Learned estimates of DFT results (not first-principles results)

When Nb6C5 on InGaAs2(110) is calculated with ML-r2SCAN, the energy per unit interface area is 1.16 J/m².
When Sm on GaAs(110) is calculated with ML-r2SCAN, the energy per unit interface area is -3.31 J/m².
We ran ML-r2SCAN on HfRh on InGaAs2(001) and found that its energy per unit interface area is 0.41 J/m².
When NiBi2 on SiGe(001) is calculated with ML-r2SCAN, the energy per unit interface area is 0.36 J/m².
When La3Sn7 on InAs(001) is calculated with ML-r2SCAN, the energy per unit interface area is -0.15 J/m².
When ScNi2 on BeTe(001) is calculated with ML-r2SCAN, the energy per unit interface area is 0.41 J/m².
When Ti5Sn3 on ZnS(001) is calculated with ML-r2SCAN, the energy per unit interface area is -0.11 J/m².
We ran ML-r2SCAN on Rh2Ge on InAlP2(110) and found that its energy per unit interface area is 0.36 J/m².
When ErSb on H-terminated diamond(001) is calculated with ML-r2SCAN, the energy per unit interface area is 1.33 J/m².
We ran ML-r2SCAN on TiFe2 on CdS(000-1) and found that its energy per unit interface area is 0.69 J/m².
When Zr2Si on InP(110) is calculated with ML-r2SCAN, the energy per unit interface area is -0.04 J/m².
We ran ML-r2SCAN on LaCu2 on InAlAs2(001) and found that its energy per unit interface area is -1.19 J/m².
When ScIr2 on GaN(000-1) is calculated with ML-r2SCAN, the energy per unit interface area is 0.88 J/m².
When Re on 6H-SiC(0001) is calculated with ML-r2SCAN, the energy per unit interface area is 1.92 J/m².
When La2Sn5 on 6H-SiC(0001) is calculated with ML-r2SCAN, the energy per unit interface area is 1.51 J/m².
We ran ML-r2SCAN on Ir2Si on InGaAs2(001) and found that its energy per unit interface area is 1.05 J/m².
When Zr3Cu4Si2 on CdSe(000-1) is calculated with ML-r2SCAN, the energy per unit interface area is -0.33 J/m².
When HfRh on diamond(110) is calculated with ML-r2SCAN, the energy per unit interface area is 3.25 J/m².
We ran ML-r2SCAN on VGe2 on 4H-SiC(000-1) and found that its energy per unit interface area is 2.01 J/m².
We ran ML-r2SCAN on HfPd3 on CdTe(001) and found that its energy per unit interface area is 1.05 J/m².
We ran ML-r2SCAN on TaCr2 on AlAs(001) and found that its energy per unit interface area is 1.35 J/m².
When PtSn2 on InGaAs2(001) is calculated with ML-r2SCAN, the energy per unit interface area is 0.77 J/m².
When Zr2Ni on β-Ga2O3(100) is calculated with ML-r2SCAN, the energy per unit interface area is -4.03 J/m².
We ran ML-r2SCAN on Zn on Cd2SeTe(001) and found that its energy per unit interface area is 0.39 J/m².
We ran ML-r2SCAN on Mg5Ga2 on O-terminated diamond(001) and found that its energy per unit interface area is -4.35 J/m².
When Ni3Sb on GaP(110) is calculated with ML-r2SCAN, the energy per unit interface area is 0.60 J/m².
When ErH2 on SiGe(001) is calculated with ML-r2SCAN, the energy per unit interface area is 0.40 J/m².
When Ag3Sb on InAlP2(001) is calculated with ML-r2SCAN, the energy per unit interface area is 0.60 J/m².
When Hf5Si3 on BeTe(001) is calculated with ML-r2SCAN, the energy per unit interface area is 0.83 J/m².
We ran ML-r2SCAN on Ti5Ge3 on O-terminated diamond(110) and found that its energy per unit interface area is -3.89 J/m².
When ZrGa2 on O-terminated diamond(111) is calculated with ML-r2SCAN, the energy per unit interface area is -4.87 J/m².
When VCoSi on SiGe(001) is calculated with ML-r2SCAN, the energy per unit interface area is 1.69 J/m².